- HfSnCl6 (10-17) (space group #148): an ML model of the study of adsorption in HSE06 (starting from r²SCAN+rVV10's structures) CO adsorption energy (HSE06) -0.17 eV
- Mn5Ge2Co (0 0 1) (space group #139): ML-RPBE RPBE-calculated nitrogen adsorption energy ΔE_N* -1.20 eV
- Sc3O (11-22) (space group #163): ML-RPBE RPBE-calculated hydrogen adsorption energy ΔE_H* -1.11 eV
- BaCo4Sn6 (1 0 2) (space group #121): ML-RPBE ΔE_ads(OH) at the RPBE level -0.60 eV
- PdF (1 0 0) (space group #198): ML-r2SCAN r²SCAN adsorption energy of C 3.08 eV
- RuNiP (space group Pnma), (112) surface: an ML model of the study of adsorption in HSE06 (starting from r²SCAN's structures) N adsorption energy (HSE06) 0.07 eV
- CdIn2GeN4 (1 1 0) (space group #31): ML-RPBE RPBE-calculated hydrogen adsorption energy ΔE_H* -0.86 eV
- Cu2Te3 (0001) (space group #166): ML-RPBE RPBE-calculated hydrogen adsorption energy ΔE_H* 0.45 eV
- Y3Bi2Cd (1 0 1) (space group #123): an ML model of the study of adsorption in HSE06+D4 (starting from r²SCAN's structures) H adsorption energy (HSE06+D4) -0.83 eV
- HoVTe2Rh3F (1 0 -1) (space group #1): ML-r2SCAN r²SCAN adsorption energy of H -0.53 eV
- Y6SnS4 (2 2 1) (space group #63): ML-RPBE RPBE-calculated nitrogen adsorption energy ΔE_N* -2.02 eV
- ScHg2Pt4 (0 0 1) (space group #139): an ML model of the study of adsorption in HSE06+D4 (starting from r²SCAN's structures) S adsorption energy (HSE06+D4) 0.07 eV
- YTa6CSe8S2 (3 1 0) (space group #215): an ML model of the study of adsorption in HSE06+D4 (starting from r²SCAN+rVV10's structures) CO adsorption energy (HSE06+D4) -1.56 eV
- CoNiP (2 1 0) (space group #62): ML-RPBE RPBE-calculated oxygen adsorption energy ΔE_O* 0.39 eV
- ZrNi12 (space group Fm-3m), (100) surface: ML-RPBE RPBE-calculated hydrogen adsorption energy ΔE_H* -0.62 eV
- Co3In (space group P63/mmc), (10-11) surface: ML-RPBE ΔE_ads(HCOO) at the RPBE level -1.08 eV
- Ba3AuN (space group P21/m), (001) surface: an ML model of the study of adsorption in HSE06+D4 (starting from r²SCAN's structures) H adsorption energy (HSE06+D4) -0.77 eV
- CaSiP2 (1 1 0) (space group #122): ML-RPBE RPBE-calculated oxygen adsorption energy ΔE_O* -0.57 eV
- Ba5Bi3O11 (1 0 4) (space group #38): ML-r2SCAN r²SCAN adsorption energy of H -1.38 eV
- YIr4Si2 (1 0 1) (space group #136): ML-RPBE RPBE-calculated sulfur adsorption energy ΔE_S* -2.03 eV
- Ba3TaO6 (1 1 0) (space group #12): ML-r2SCAN r²SCAN adsorption energy of F -0.08 eV
- Sc4SiAsRh2 (10-17) (space group #160): an ML model of the study of adsorption in HSE06+D4 (starting from r²SCAN's structures) O adsorption energy (HSE06+D4) -2.61 eV
- ordered Hf0.5Zr0.5Au3 (0 1 0) (space group #25): ML-r2SCAN r²SCAN adsorption energy of H -0.13 eV
- CFe4Si2 (2 1 1) (space group #58): ML-RPBE RPBE-calculated hydrogen adsorption energy ΔE_H* -0.52 eV
- ordered ScSe0.5S0.5 (11-20) (space group #187): ML-r2SCAN E_ads of OOH (r2SCAN) 1.27 eV
- TbFe4B (10-10) (space group #191): an ML model of the study of adsorption in HSE06 (starting from r²SCAN+rVV10's structures) O adsorption energy (HSE06) -2.47 eV
- CaSc6S8 (11-20) (space group #147): ML-RPBE ΔE_ads(COOH) at the RPBE level -1.53 eV
- Ir2MnSn (space group Fm-3m), (110) surface: ML-RPBE RPBE-calculated hydrogen adsorption energy ΔE_H* -0.61 eV
- V14Si3Ni7Ir2Au7 (1 0 0) (space group #38): ML-r2SCAN E_ads of NH3 (r2SCAN) -0.92 eV
- TmTc5P2 (0 1 3) (space group #71): an ML model of the study of adsorption in HSE06 (starting from r²SCAN+rVV10's structures) S adsorption energy (HSE06) -2.76 eV
- Ca3Ag2 (0 0 1) (space group #71): ML-RPBE ΔE_ads(OH) at the RPBE level -2.15 eV
- Cr3B4 (1 1 2) (space group #71): ML-BEEF-vdW, on RPBE's structures BEEF-vdW nitrogen adsorption energy E_ads -0.79 eV